Machine-learning estimates, not calculations

ML-estimated r2SCAN+rVV10 predicts that orthorhombic niobium monoboride (010) on tetragonal bismuth oxytelluride (101) (remark: this method failed a lab check: work of separation) has a work of separation of 2.84 J/m2.